compound, space group, method, formation energy [eV/atom]
CsGeF3, #160, ML-r2SCAN+rVV10, -2.7